Machine-learning estimates, not calculations

Fd-3m LaNi2(100) on Immm Nb3B4(001); ML-estimated r²SCAN+rVV10; W_sep: 3.54 J m-2